Estimates, from a fitted model

ML-estimated rigidity [GPa]
MgIn3 = 10.7
Ga2GeO4 = 31.3
Zr₆N₅ = 124
PtSiO₄ = 73
Zr₂.₇₉Ni₂Sn₀.₂₁ = 48.4
Au₅Mn = 33.3
Pm3̄m LiZnF₃ = 40.0
WSnAl = 85
AlKTeO₅ = 54
Ni₂SiN = 81
Fm3̄m NbC₀.₆Ge₀.₄ = 118
Al₂Ta = 90
LuMn6Si6 = 119
AlV₆SiC₄ = 137
V₁.₆Co₀.₄Al₂₀.₂ = 47.0
OsDySi = 69
ReGe₂ = 115
P4̄2₁m MnLa₂Ge₂S₆O = 26.5
Mn2B2Rh = 110
Al₃Ce₂Fe = 37.4
Cu₂MnSi = 48.0
potassium calcium trichloride (KCaCl₃) = 12.4
P3̄m1 SrH₂S₂ = 10.7
Fd3̄m Ge₀.₉₃Sn₀.₀₇ = 46.1